{"formula": "MnNiBiAsO7", "sg": "P-1, triclinic", "xc": "ML-DFT (r2SCAN)", "cohesive energy with spin-orbit coupling [eV/atom]": 4.40}
{"formula": "Sr2PdRh3Tl4", "sg": "P-4m2, tetragonal", "xc": "ML-DFT (r2SCAN)", "cohesive energy with spin-orbit coupling [eV/atom]": 3.37}